Al3GaIn4P8 (P1, #1), O_{P} / an ML model of the study of a defect (r2SCAN+rVV10, against HSE06's band edges) (remark: further charges may be stable) / mid-gap defect formation energy in the most favourable chemical-potential limit 2.6 eV
CuHgO10W2Zr (R-3m, #166), temperature: 300 / ML-r2SCAN meta-GGA / r2SCAN-BTE orientationally averaged lattice thermal conductivity at room temperature in the isotopically pure limit 1.6 W m⁻¹ K⁻¹